Machine-learning estimates for real and hypothetical materials (not calculations).

Crystal & Symmetry & Theory & Remark & Result \\
\hline
a-InSeS (atomic ratio In:Se:S = 7:58:35) & - & ML-r2SCAN with HSE06's shift & a learned potential made the glass; this method failed a lab check & predicted optical band gap (Tauc) 1.54 eV \\
La in the Ta matrix (T = 500 K) & - & ML-r²SCAN & - & ΔG$_{seg}$ at grain boundaries -1.36 eV \\
NbPt$_2$/GaN(0001) interface & - & ML-r²SCAN & - & interfacial energy 1.82 J/m² \\
Mg$_{12}$InIr$_3$Pd$_2$ & Cmmm, no. 65 & ML-r²SCAN & - & intraband plasma frequency 4.13 eV \\